Estimated by a model fitted to DFT

Calculations on W5Si3 (100)/YB4 (001) with ML-estimated r²SCAN+rVV10 yield a work of separation (WoS) of 3.44 J m⁻².
With ML-estimated r²SCAN+rVV10, we obtain for V8N (100)/In (101) a work of separation (WoS) of 2.94 J m⁻².
With ML-estimated r²SCAN+rVV10, we obtain for NiTe2 (0001)/MgCN2 (01-12) (remark: this method failed a lab check: work of separation) a work of separation (WoS) of 0.35 J m⁻².
With ML-estimated r²SCAN+rVV10, we obtain for Ti6Ge5 (011)/Hf5Ge3 (10-11) a work of separation (WoS) of 3.43 J m⁻².
Calculations on CoSn (0001)/HfMo2 (111) with ML-estimated r²SCAN+rVV10 yield a work of separation (WoS) of 5.02 J m⁻².
With ML-estimated r²SCAN+rVV10, we obtain for hexagonal La (0001)/Lu2Si2O7 (110) (remark: this method failed a lab check: work of separation) a work of separation (WoS) of 1.2 J m⁻².
Calculations on CuTe (001)/BaHBr (001) with ML-estimated r²SCAN+rVV10 (remark: this method failed a lab check: work of separation) yield a work of separation (WoS) of 0.22 J m⁻².
Calculations on Ac (100)/RbBr (110) with ML-estimated r²SCAN+rVV10 (remark: this method failed a lab check: work of separation) yield a work of separation (WoS) of 0.38 J m⁻².
With ML-estimated r²SCAN+rVV10, we obtain for P6/mmm LaCu2(0001) on Pnma Ni2Ge(101) a work of separation (WoS) of 2.75 J m⁻².
Calculations on YCuS2 (100)/RbHoS2 (10-14) with ML-estimated r²SCAN+rVV10 yield a work of separation (WoS) of 0.59 J m⁻².
Calculations on Al (100)/MgO2H2 (0001) with ML-estimated r²SCAN+rVV10 (remark: this method failed a lab check: work of separation) yield a work of separation (WoS) of 0.32 J m⁻².
Calculations on α-W (100)/Ti2O3 (11-20) with ML-estimated r²SCAN+rVV10 yield a work of separation (WoS) of 3.27 J m⁻².
With ML-estimated r²SCAN+rVV10, we obtain for Ca (110)/tetragonal MoO2 (100) a work of separation (WoS) of 2.83 J m⁻².
With ML-estimated r²SCAN+rVV10, we obtain for Pm-3m YAg(111) on I-42d SiO2(101) (remark: this method failed a lab check: work of separation) a work of separation (WoS) of 2.82 J m⁻².
Calculations on P-3m1 ZrTe2(0001) on Pm-3m LuPd(111) with ML-estimated r²SCAN+rVV10 yield a work of separation (WoS) of 1.4 J m⁻².
Calculations on Th (100)/K3AuO (100) with ML-estimated r²SCAN+rVV10 (remark: this method failed a lab check: work of separation) yield a work of separation (WoS) of 0.85 J m⁻².
Calculations on PbF2 (110)/CdGeAs2 (110) with ML-estimated r²SCAN+rVV10 yield a work of separation (WoS) of 0.66 J m⁻².
With ML-estimated r²SCAN+rVV10, we obtain for Pnma NiGe(101) on R-3m Pt3Te4(0001) a work of separation (WoS) of 1.38 J m⁻².
With ML-estimated r²SCAN+rVV10, we obtain for NaI (110)/GdScO3 (001) a work of separation (WoS) of 0.51 J m⁻².
With ML-estimated r²SCAN+rVV10, we obtain for I4/mcm Zr2Si(001) on P63/mmc Hf(0001) a work of separation (WoS) of 3.63 J m⁻².
With ML-estimated r²SCAN+rVV10, we obtain for Nb2B3 (010)/MoC (10-10) a work of separation (WoS) of 5.12 J m⁻².
Calculations on the anti-rutile-type Ti2N (111)/Pt (111) interface with ML-estimated r²SCAN+rVV10 (remark: this method has passed no lab check, and failed one on pairs that react) yield an interfacial cleavage energy of 4.35 J m⁻².
With ML-estimated r²SCAN+rVV10, we obtain for CuAu3 (100)/YSi (111) a work of separation (WoS) of 2.69 J m⁻².
With ML-estimated r²SCAN+rVV10, we obtain for SrMg2Sb2 (0001)/SrHfO3 (010) a work of separation (WoS) of 1.25 J m⁻².
Calculations on Ag (110)/LaNi2 (110) with ML-estimated r²SCAN+rVV10 yield a work of separation (WoS) of 2.3 J m⁻².
Calculations on P4/mmm FePd(101) on Pnnm PtO2(100) with ML-estimated r²SCAN+rVV10 (remark: this method failed a lab check: work of separation) yield a work of separation (WoS) of 3.82 J m⁻².
With ML-estimated r²SCAN+rVV10, we obtain for cubic NbN (100)/BaMg2P2 (0001) (remark: this method failed a lab check: work of separation) a work of separation (WoS) of 1.09 J m⁻².
With ML-estimated r²SCAN+rVV10, we obtain for Hf3AlN (010)/Ge (110) (remark: this method failed a lab check: work of separation) a work of separation (WoS) of 3.65 J m⁻².
With ML-estimated r²SCAN+rVV10, we obtain for tetragonal ZrO2 (001)/BaZrN2 (001) a work of separation (WoS) of 0.7 J m⁻².
Calculations on ThRh3 (100)/KSnAs (10-10) with ML-estimated r²SCAN+rVV10 (remark: this method failed a lab check: work of separation) yield a work of separation (WoS) of 2.92 J m⁻².
With ML-estimated r²SCAN+rVV10, we obtain for InN (0001)A/Rb2PtCl6 (111) a work of separation (WoS) of 0.87 J m⁻².
Calculations on Zr5Te4 (110)/monoclinic ZrO2 (110) with ML-estimated r²SCAN+rVV10 (remark: this method failed a lab check: work of separation) yield a work of separation (WoS) of 1.18 J m⁻².